Neural-network predictions.

Crystal, Space group, Method, Result
Ti4MnCoCuPt, P2/m, ML-r2SCAN meta-GGA, plasma energy 3.13 eV
CuCdF5, P-1, ML-r2SCAN meta-GGA, predicted VBM–CBM gap 1.09 eV